trigonal V2Be2CuO8(01-11) slab (P-3, #147) | ML-r²SCAN | ionization potential (IP) 7.44 eV
CaMn2As2 (P-3m1), (0001) surface | ML-r²SCAN | ionization potential (IP) 3.87 eV
trigonal CaPb2Br6(10-10) slab (P-3, #147) | ML-r²SCAN+rVV10 | ionization potential (IP) 7.04 eV
orthorhombic BiLi2SbSe4(101) slab (Imma, #74) | ML-r²SCAN | ionization potential (IP) 4.78 eV
TlMgSbO3 (Pmn21), (010) surface | ML-r²SCAN+rVV10 | ionization potential (IP) 5.14 eV
orthorhombic B2HfO5(121) slab (Pbam, #55) | ML-r²SCAN | ionization potential (IP) 7.18 eV
cubic InBaKTeO6(110) slab (F-43m, #216) | ML-r²SCAN+rVV10 | ionization potential (IP) 6.32 eV
orthorhombic AgMoS6As(010) slab (P2_12_12_1, #19) | ML-r²SCAN | ionization potential (IP) 5.83 eV
In4SnSe4 (Pa-3), (111) surface | ML-r²SCAN | ionization potential (IP) 5.58 eV
SrNi2V2O8 (R-3), (0001) surface | ML-r²SCAN+U | ionization potential (IP) 5.72 eV
orthorhombic PbS2(100) slab (Pbca, #61) | ML-r²SCAN | ionization potential (IP) 4.75 eV
rhombohedral Nd3SbSe3(02-21) slab (R3c, #161) | ML-r²SCAN+rVV10 (remark: 4f levels left out) | ionization potential (IP) 4.38 eV
BiAgCs2Br6 double perovskite(111) slab | ML-r²SCAN | ionization potential (IP) 5.69 eV
FeCr2O8(NO2) (C2/m), (001) surface | ML-r²SCAN | ionization potential (IP) 8.27 eV
CaAsO2I (P63/m), (10-10) surface | ML-r²SCAN | ionization potential (IP) 6.32 eV
tetragonal ThSiC2(110) slab (P-4m2, #115) | ML-r²SCAN | ionization potential (IP) 3.49 eV
NaLa2PS2 (R-3m), (01-18) surface | ML-r²SCAN+rVV10 | ionization potential (IP) 4.26 eV
orthorhombic AlGe2C2N(310) slab (Cmc2_1, #36) | ML-r²SCAN+rVV10 | ionization potential (IP) 5.36 eV
monoclinic TbCs3F6(10-2) slab (P2_1/c, #14) | ML-r²SCAN (remark: 4f levels left out) | ionization potential (IP) 6.64 eV
triclinic Tl2HfC6I6F8(-121) slab (P-1, #2) | ML-r²SCAN+rVV10 | ionization potential (IP) 6.14 eV
monoclinic W2P4TeSe3(001) slab (Pm, #6) | ML-r²SCAN+rVV10 | ionization potential (IP) 5.05 eV
rhombohedral ScYS3(0001) slab (R3c, #161) | ML-r²SCAN | ionization potential (IP) 7.11 eV
Tb8YCo7O24 (P-1), (02-3) surface | ML-r²SCAN (remark: 4f levels left out) | ionization potential (IP) 5.41 eV
orthorhombic PtAgBiS3(001) slab (P2_12_12_1, #19) | ML-r²SCAN | ionization potential (IP) 5.26 eV
orthorhombic SrCaS2O8(100) slab (Pmmn, #59) | ML-r²SCAN | ionization potential (IP) 7.46 eV
cubic Ba3BSbN2(110) slab (Pm-3m, #221) | ML-r²SCAN+rVV10 | ionization potential (IP) 2.14 eV
orthorhombic Hg2Ca2KAsP2(101) slab (Cmce, #64) | ML-r²SCAN+rVV10 | ionization potential (IP) 3.57 eV
orthorhombic PbSr3S4(010) slab (Ibam, #72) | ML-r²SCAN+D4 | ionization potential (IP) 4.44 eV
FeTeSe3 (Pbca), (100) surface | ML-r²SCAN | ionization potential (IP) 4.94 eV
cubic Al2ZnO4(100) slab (Fd-3m, #227) | ML-r²SCAN+U | ionization potential (IP) 6.21 eV
rhombohedral TiAl3Mg2S8(01-12) slab (R-3m, #166) | ML-r²SCAN | ionization potential (IP) 4.90 eV
tetragonal MgZnGeO4(001) slab (P4_122, #91) | ML-r²SCAN+U | ionization potential (IP) 6.44 eV